Estimates, from a fitted model

compound | ML-estimated band gap [eV]
HoSe0.9S0.1ClO3: 4.91
LaFe₂As₃O₁₂: 2.49
Sm₂ZnO₀.₈S₃.₂: 2.77
Cd₄P₂I₂.₇N₀.₃: 2.09
Rb₃CoAg₀.₀₁N₀.₉₉Cl₄O₃: 3.06
KP₂Cl₃O₁₃: 7.33
Lu₀.₆Er₀.₄VO₄ (I4₁/amd, #141): 3.66
La0.92Ce0.08Br2.25I0.75: 3.90
Na₄HgGe₂Se₆ (C2, #5): 2.19
Cd₀.₉₈Be₀.₀₂Cu₂SnSe₄: 0.95
ordered ZnSi₀.₅Ge₀.₅P₂: 2.02
Cs₀.₉Rb₀.₁Cu₃S₂: 1.54
CuFe₁₂H₁₀O₂₂.₈Se₁.₂: 1.81
Zr₁.₈₆Cu₀.₈K₀.₂S₄: 1.14
SiInO3 (P-3): 4.08
Na₀.₃TaCu₂.₇S₄: 2.68
Al2Cu0.94Ca0.06O4: 2.83
CuGa₀.₉₆Al₀.₀₄Te₂: 1.31
Sn0.05Ge0.95O: 2.40
Bi₅ClO₇: 2.86
Sb₃BTeO₉: 3.42
P₂SO₄: 5.96
Co0.6Pb0.4Cl2: 3.67
Fe₃Gd₃Nd₄As₃O₂₁: 2.36
TaTmS₄: 1.70
Zn₀.₇₅Pd₀.₂₅SeTe: 0.92
Cu₀.₈₈Ag₀.₁In₀.₂₅Al₀.₇₅Te₂ (I4̄2d, #122): 1.66
YbTaS4: 1.74
Ga1.52Sb0.48S0.15: 0.69
Bi₂Te₁.₃₈Se₁.₆₂: 0.24
MnCl₀.₉₆Br₀.₀₄F: 7.01
Rb3Nb9(OsO8)4: 1.71